# Values estimated by a neural network for real and hypothetical materials (not simulated directly)

Calculations on Ta2RuPdSi2 [I-42d] with ML-r²SCAN yield an estimated smallest direct gap including spin–orbit coupling (SOC) of 0.99 eV.